## YSc3S6 in P21/m
ML-DFT-r2SCAN results
electron band mass: 0.84 m_0

## InRhBr5Cl5 in Pmn2_1
ML-r2SCAN+rVV10 results
mh*: 4.9 m_0

## a-Hf0.75Si0.18Sr0.07O0.85N0.72
ML-r2SCAN+rVV10 results
remark: a learned potential made the glass
density: 8.42 g/cm³

## HfMg8B2Mo4O23 in R32, (10-17) surface plane, from the bulk band edges
ML-DFT-HSE06 results
ionisation energy: 6.09 eV

## Ca5V4O15 in Cc
ML-DFT-r2SCAN results
estimated energy band gap: 2.74 eV

## a-SiO2–B2O3–P2O5 (67.5 mol% SiO2, 20.5 mol% B2O3, 11.9 mol% P2O5)
ML-DFT-r2SCAN results
remark: a learned potential made the glass
static dielectric constant ε0: 3.88

## ScPd2O4 in P-42m
ML-DFT-r2SCAN results
direction-averaged coefficient of linear thermal expansion (CLTE) at room temperature: 6.2 ppm/°C

## a-GeO2–B2O3 (82.4 mol% GeO2, 17.6 mol% B2O3)
ML-r2SCAN+rVV10 results
remark: a learned potential made the glass
density: 3.22 g/cm³

## BeCd4Se5 in I-4m2, neutral Se vacancy, Se-rich
ML-r2SCAN+rVV10 results
formation enthalpy: 2.59 eV

## CsC4O4N3H2 in P-1
ML-DFT-r2SCAN results
K0: 17.8 GPa

## AlAs (001)–NbO interface
ML-DFT-r2SCAN results
interface energy: -0.80 J m⁻²

## Sr2SnAs in Cmcm
ML-r2SCAN+rVV10 results
ωp: 2.54 eV

## CaSe2O6F2 in P-3
ML-DFT-r2SCAN results
G-modulus: 9.8 GPa

## Fm-3m Pd (100)/P-3m1 BaMg2Sb2 (10-11) interface
ML-r2SCAN+rVV10 with HSE06 band edges results
remark: this method failed a lab check
Schottky barrier to the conduction band: 0.48 eV

## Cs3AlBiAs in Ima2, (010) surface plane
ML-r2SCAN+rVV10 results
ionisation energy: 1.87 eV

## B2P2O7F2 in R-3
ML-r2SCAN, quasi-harmonic to first order results
mean linear thermal expansion coefficient at room temperature from r2SCAN: 13.7 ppm/°C

## Y2Sc3Ti20Mn6Co9 in Cm
ML-DFT-r2SCAN results
estimated energy band gap: 0.00 eV

## a-Ta2O5–BaO–SiO2–Nb2O5 (23.5 mol% Ta2O5, 47.1 mol% BaO, 22.2 mol% SiO2, 7.2 mol% Nb2O5)
ML-DFT-r2SCAN results
remark: a learned potential made the glass
static dielectric constant ε0: 13.5

## Bi2Mo2O9 in Pbcn, Mo-on-Bi antisite defect, in the growth that favours it most
ML-r2SCAN with HSE06 band edges results
remark: further charges may be stable
defect formation enthalpy with the Fermi energy at midgap: 0.16 eV

## largely disordered AlSc/a-ZrO2 gate stack, with 7 O/nm² at the interface
ML-DFT-r2SCAN results
remark: a learned potential made the glass
ideal work of separation with unrelaxed surfaces: 3.72 J m⁻²

## NbP in P-6m2
ML-PBEsol + SOC results
electron-phonon resistivity at 300 K: 22.5 μΩ cm

## Ca2In3 in Fdd2
ML-DFT-r2SCAN results
estimated energy band gap: 0.00 eV

## a-La2O3–MgO–Nb2O5 (65.5 mol% La2O3, 27.6 mol% MgO, 6.9 mol% Nb2O5)
ML-r2SCAN+rVV10 results
remark: a learned potential made the glass
formation energy E_f: -3.51 eV per atom

## As (0001)/1L-BiOBr contact
ML-r2SCAN+rVV10 with HSE06 band edges results
remark: this method failed a lab check
Schottky barrier to the conduction band: -0.14 eV